| Crystal | Method | Remark | Estimated band gap energy by the Tauc method [eV] |
|---|---|---|---|
| amorphous Ta64Hf25La11 oxide | ML-r²SCAN with HSE06's shift | a learned potential made the glass; this method failed a lab check | 4.81 |